Within ML-r²SCAN, monoclinic Y$_3$In$_3$Al [C2/m] is found to have a visible light transmission (VLT) through a 10 nm film of 28.8 %.